Estimates, from a fitted model

For each compound: ML-estimated C_12 [GPa]; ML-estimated bulk modulus [GPa]; ML-estimated enthalpy of formation [eV/atom]; ML-estimated volume per atom [Å³/atom]
intermetallic Nb0.07Mo0.93 161 260 -0.02 15.62
SrClI 17.6 31 -2.44 32.1
dysprosium titanium selenide (Dy2Ti2Se7) 38.9 66 -1.60 22.7
rubidium silver bismuth chloride (Rb2AgBiCl6) 20.9 27 -1.48 30.5
MoC0.9118O0.0282 204 340 -0.21 10.43
YbNO4 25.0 76 -1.76 11.91
intermetallic Y0.83La0.17 26.1 38 -0.05 33.6
Sr(AgO)2 45.6 77 -1.33 16.56